Estimates for ideal, clean interfaces

Compound & Theory & Remark & Result \\
\hline
HfIr₃(110) on BaWO₄(001) & ML-predicted r2SCAN+rVV10 & this method failed a lab check: work of separation & ideal work of separation (W_sep) 1.14 J m-2 \\
HgPo(100) on AlF₃(01-12) & ML-predicted r2SCAN+rVV10 & this method failed a lab check: work of separation & ideal work of separation (W_sep) 0.36 J m-2 \\
body-centered cubic W(110) on RbNdSe₂(10-11) & ML-predicted r2SCAN+rVV10 & this method failed a lab check: work of separation & ideal work of separation (W_sep) 1.19 J m-2 \\
LiTl(100) on PdSi(011) & ML-predicted r2SCAN+rVV10 & - & ideal work of separation (W_sep) 1.85 J m-2 \\
Ba₂NF(10-14) on SrTiO₃(100) & ML-predicted r2SCAN+rVV10 & - & ideal work of separation (W_sep) 2.97 J m-2 \\
Cu(100) on MgSc₂S₄(100) & ML-predicted r2SCAN+rVV10 & this method failed a lab check: work of separation & ideal work of separation (W_sep) 1.19 J m-2 \\
Se(10-10) on TeO₂(101) & ML-predicted r2SCAN+rVV10 & - & ideal work of separation (W_sep) 0.26 J m-2 \\
In₄Te₃(010) on SiC(110) (F-43m) & ML-predicted r2SCAN+rVV10 & - & ideal work of separation (W_sep) 1.05 J m-2 \\
I41/a BaMoO4(101) on Pnma BeAl2O4(100) & ML-predicted r2SCAN+rVV10 & - & ideal work of separation (W_sep) 1.32 J m-2 \\
β-Co(111) on t-HfO₂(101) & ML-predicted r2SCAN+rVV10 & this method failed a lab check: work of separation & ideal work of separation (W_sep) 1.42 J m-2 \\
Ni₃Sn₄(001) on Mg(10-11) & ML-predicted r2SCAN+rVV10 & - & ideal work of separation (W_sep) 1.75 J m-2 \\
Pd₃Te₂(010) on Li₃Sb(110) & ML-predicted r2SCAN+rVV10 & this method failed a lab check: work of separation & ideal work of separation (W_sep) 1.37 J m-2 \\
Li(110) on Si₃Ge(112) [diamond structure (110)] & ML-predicted r2SCAN+rVV10 & this method failed a lab check: work of separation & ideal work of separation (W_sep) 2.39 J m-2 \\
Dy(0001) on TiAl(101) & ML-predicted r2SCAN+rVV10 & - & ideal work of separation (W_sep) 2.74 J m-2 \\
Mo₂C(010) on VRh₃(111) & ML-predicted r2SCAN+rVV10 & - & ideal work of separation (W_sep) 4.92 J m-2 \\
CsAu(110) on MgB₄(101) & ML-predicted r2SCAN+rVV10 & - & ideal work of separation (W_sep) 1.03 J m-2 \\
Ti(10-10) on AlTaO₄(010) & ML-predicted r2SCAN+rVV10 & this method failed a lab check: work of separation & ideal work of separation (W_sep) 2.83 J m-2 \\
SiC(110) (F-43m) on Ba₂BiSbO₆(11-20) & ML-predicted r2SCAN+rVV10 & - & ideal work of separation (W_sep) 2.08 J m-2 \\
PbTe(110) on AgInSe₂(101) & ML-predicted r2SCAN+rVV10 & - & ideal work of separation (W_sep) 0.54 J m-2 \\
PaAs(100) on Rh(111) & ML-predicted r2SCAN+rVV10 & - & ideal work of separation (W_sep) 4.41 J m-2 \\
Pm-3m ZrIr3(111) on Fd-3m LaMg2(111) & ML-predicted r2SCAN+rVV10 & - & ideal work of separation (W_sep) 3.34 J m-2 \\
NbGa₃(101) on ZrTe(11-20) & ML-predicted r2SCAN+rVV10 & - & ideal work of separation (W_sep) 2.08 J m-2 \\
TiAl(101) on B-ended MgB2(10−14) (aluminium diboride structure) & ML-predicted r2SCAN+rVV10 & this method has passed no lab check, and failed one on pairs that react & separation work 2.64 J m-2 \\
Zr(0001)/TiSi₂(010) (C49 type) & ML-predicted r2SCAN+rVV10 & this method has passed no lab check, and failed one on pairs that react & separation work 3.82 J m-2 \\
Au(001)/B-terminated rhenium diboride-structured ReB₂(0001) & ML-predicted r2SCAN+rVV10 & this method has passed no lab check, and failed one on pairs that react & separation work 1.78 J m-2 \\
Pm-3m Na3OCl(100) on P21/c TaON(11-1) & ML-predicted r2SCAN+rVV10 & - & ideal work of separation (W_sep) 1.6 J m-2 \\
Ba₂HfS₄(001) on Y₂Ge₂O₇(001) & ML-predicted r2SCAN+rVV10 & - & ideal work of separation (W_sep) 0.82 J m-2 \\
TiAl(001) on PrB₆(111) & ML-predicted r2SCAN+rVV10 & - & ideal work of separation (W_sep) 3.5 J m-2 \\
V₂B₃(010) on As₂Se₃(010) & ML-predicted r2SCAN+rVV10 & this method failed a lab check: work of separation & ideal work of separation (W_sep) 2.52 J m-2 \\
RhSi(100) on PbS(100) & ML-predicted r2SCAN+rVV10 & this method failed a lab check: work of separation & ideal work of separation (W_sep) 1.07 J m-2 \\
NbC(100) on BaSnO₃(100) & ML-predicted r2SCAN+rVV10 & this method failed a lab check: work of separation & ideal work of separation (W_sep) 1.6 J m-2 \\
Tc(0001) on Pd₃Te₂(010) & ML-predicted r2SCAN+rVV10 & - & ideal work of separation (W_sep) 3.01 J m-2 \\